## Nb₂C(100) (Pnma) grown on CdTe(110) (F4̄3m)
ML-r²SCAN+rVV10 results
remark: this method failed a lab check
work of separation: 1.9 J/m^2

## NaH₆SeO₆F (space group Cm)
ML-r²SCAN and r²SCAN+rVV10 results
ε(0): 5.0

## Pb₀.₅Sr₀.₅TiO₃/KNb₀.₅Ta₀.₅O₃ heterojunction on BaZr₀.₂₅Ge₀.₇₅O₃(001)
an ML model of a dielectric-dependent hybrid + spin-orbit coupling results
remark: this method failed a lab check
conduction band step from Sr₀.₅Pb₀.₅TiO₃ to KTa₀.₅Nb₀.₅O₃: -0.3 eV

## TaIr₃ on GaAs(001)
ML-r²SCAN with HSE06 band edges results
remark: this method failed a lab check
Ec − EF at the interface: 0.6 eV

## bismuth gold scandium oxide (BiAuSc₂O₆) (space group I4/mcm)
ML-r²SCAN+rVV10 results
formation energy from the elements: -2.2 eV atom⁻¹

## rubidium calcium oxide (Rb₂CaO₂) (space group I4/mmm)
ML-r²SCAN results
ε∞ (r2SCAN): 2.9

## Ba6HfO8 (space group Fm-3m)
ML-r²SCAN results
hole effective mass: 1.6 m₀

## Y₂Te₂S (space group R3̄m), yttrium diffusing interstitially, ion charge: 3, path: the easiest
ML-r²SCAN+rVV10 on a learned potential's paths results
migration energy ΔEm: 1.7 eV

## PbAg₂Br₂Cl₄ (space group I4/mmm)
ML-r²SCAN+rVV10 results
CBM effective mass: 0.5 m₀

## Ir(001) on Si₂N₂O(110) (sinoite type)
ML-r²SCAN+rVV10 results
remark: this method failed a lab check
work of separation: 2.5 J/m^2

## titanium tungsten germanide (TiW₂Ge₆) (space group C222), (001) slab
ML-r²SCAN results
work function: 4.3 eV

## ordered In₀.₅Ga₀.₅P (space group R3m), gold dopant on a gallium site
ML-r²SCAN with HSE06 band edges results
remark: further charges may be stable
(0/−1) level relative to the valence band maximum: 0.4 eV